Machine-learning estimates for materials that may not exist:

Cd2Sn2PAs3 (space group #5) by ML-HSE06 + spin-orbit coupling => electron effective mass 0.050 electron masses
Li2Si2O5 (space group #14) by ML-r2SCAN meta-GGA => electron effective mass 0.55 electron masses
elpasolite Cs2LiLuCl6 by ML-r2SCAN+rVV10 => electron effective mass 1.59 electron masses
Sr2YWO6 (space group #12) by ML-r2SCAN+U => electron effective mass 0.93 electron masses
Mg6Sn2Si (space group #71) by ML-r2SCAN meta-GGA => electron effective mass 0.28 electron masses
RuC4O4 (space group #72) by ML-r2SCAN+rVV10 => electron effective mass 2.76 electron masses
Sr2Mg2SbAsO (space group I4mm) by ML-r2SCAN+rVV10 => electron effective mass 0.258 electron masses
C11H12N4Sb2 (space group #2) by ML-r2SCAN+rVV10 => electron effective mass 2.58 electron masses